Estimates, from a fitted model

Columns: ML-estimated formation enthalpy [eV/atom]; ML-estimated Debye temperature [K]; ML-estimated melting temperature [K]
GeN6 is 0.59 272 432
cubic SmGa6 (Pm-3m, no. 221) is -0.36 278 893
NiS2Co is -0.50 373 1290
Ti2SiTeO8 is -2.6 456 1385
MoN2 is -0.25 745 1893
KTl2Te5 is -0.36 123 713
CsIBr2 is -1.2 103 566
CaLaNb10 is 0.05 232 1740
LiSmO2 is -3.2 413 1987
Co0.84Ni2.16Sn2S2 is -0.42 305 1062
NbTi0.7Cu1.3 is -0.10 326 1381
Rb3MgSiSbAs2 is -0.55 173 1052
Rb3LaBr3Cl3 is -2.3 144 938
NdS2V is -1.7 310 1888
RbEu3InBr4Cl9 is -2.1 150 759
CuSn5 is -0.03 202 524
PrDyBH9 is -0.50 412 1092
Eu1.7Sn0.3 is -0.37 137 1113
SrSn(VO4)2 is -2.5 375 1550
Er3V3Sb4Te6Se12 is -0.79 174 1069
Hf4As3 is -1.0 283 2333
V2CuO4 is -2.1 494 1723
In0.95Ga0.05N is -0.11 393 1623
SrCeTiO5 is -3.5 462 1988